Predictions of a model fitted to DFT for materials that may not exist.

Calculations on TaMnRh2 (P4/mmm) with ML-r2SCAN meta-GGA yield a solar energy absorption of an opaque layer of 43.0 %. Calculations on Mg5CuBi4 (P4/mmm) with ML-r2SCAN meta-GGA yield a solar energy absorption of an opaque layer of 26.4 %. Calculations on Sr2PtMg6 (P-3m1) with ML-r2SCAN meta-GGA yield a solar energy absorption of an opaque layer of 25.3 %. With ML-r2SCAN meta-GGA, we obtain for Sc10TaVMo4Au4 (P4/mmm) a solar energy absorption of an opaque layer of 39.8 %. Calculations on Sc2ReSi2 (P4/mbm) with ML-r2SCAN meta-GGA yield a solar energy absorption of an opaque layer of 50.4 %. Calculations on SrNbP (P4/nmm) with ML-r²SCAN+rVV10 yield a solar energy absorption of an opaque layer of 58.1 %. Calculations on TiPtAs (P-6m2) with ML-r2SCAN meta-GGA yield a solar energy absorption of an opaque layer of 48.8 %. Calculations on Y2ScCu4Sn2Si2 (Immm) with ML-r2SCAN meta-GGA yield a solar energy absorption of an opaque layer of 49.3 %. Calculations on Eu3NbAs3O (Pnma) with ML-r²SCAN+rVV10 yield a solar energy absorption of an opaque layer of 69.4 %. With ML-r2SCAN meta-GGA, we obtain for Ca3Rh2As4 (C2/m) a solar energy absorption of an opaque layer of 50.0 %. With ML-r2SCAN meta-GGA, we obtain for La2Au4In2Al (I4/mmm) a solar energy absorption of an opaque layer of 32.4 %. With ML-r2SCAN meta-GGA, we obtain for Rh5InGe (P4/mmm) a solar energy absorption of an opaque layer of 31.9 %.